Q: What does ML-HSE06 give for a carbon substitutional on oxygen in double perovskite La2ZnPtO6 (remark: further charges may be stable)?
A: The (+/0) level relative to the valence band maximum is 1.46 eV.

Q: What does ML-DD-RSH-CAM give for Ba on Cd's site in Ba2Cd3F10 (C2/m) (remark: further charges may be stable)?
A: The (+/0) level relative to the valence band maximum is 2.91 eV.

Task: estimate the ML-HSE06 result for a chlorine substitutional on oxygen in Ag2ScInO4 (P-3m1) (remark: further charges may be stable).
Answer: (+/0) level relative to the valence band maximum 2.13 eV

Task: estimate the ML-DD-RSH-CAM result for a fluorine substitutional on sulfur in RbCu2VS4 (Ama2) (remark: further charges may be stable).
Answer: (+/0) level relative to the valence band maximum 0.56 eV

Task: estimate the ML-HSE06 result for a chlorine substitutional on oxygen in BaGe2O5 (Cmce) (remark: further charges may be stable).
Answer: (+/0) level relative to the valence band maximum 3.94 eV

Q: What does ML-r2SCAN with HSE06 band edges give for an yttrium-on-technetium antisite in Y2TcO5 (I4/m) (remark: further charges may be stable)?
A: The (+/0) level relative to the valence band maximum is 0.67 eV.

Q: What does ML-r2SCAN+rVV10 with HSE06 band edges give for a chlorine substitutional on selenium in Mg2P2Se6 (R-3) (remark: further charges may be stable)?
A: The (+/0) level relative to the valence band maximum is 1.11 eV.

Q: What does ML-r2SCAN+rVV10 with HSE06 band edges give for interstitial thallium in TlNaTe (P4/nmm) (remark: further charges may be stable)?
A: The (+/0) level relative to the valence band maximum is 1.33 eV.

Task: estimate the ML-r2SCAN+rVV10 with HSE06 band edges result for an oxygen substitutional on phosphorus in VFe15P64 (C2) (remark: further charges may be stable).
Answer: (+/0) level relative to the valence band maximum 0.76 eV

Q: What does ML-DD-RSH-CAM give for an indium-on-barium antisite in Ba3In2As4 (C2/c) (remark: further charges may be stable)?
A: The (+/0) level relative to the valence band maximum is 0.56 eV.

Q: What does ML-r2SCAN with HSE06 band edges give for a gold substitutional on oxygen in MgSeO4 (I4_1/a) (remark: further charges may be stable)?
A: The (+/0) level relative to the valence band maximum is 3.15 eV.

Task: estimate the ML-HSE06 result for a nitrogen substitutional on phosphorus in BaP8 (P-1) (remark: further charges may be stable).
Answer: (+/0) level relative to the valence band maximum 0.03 eV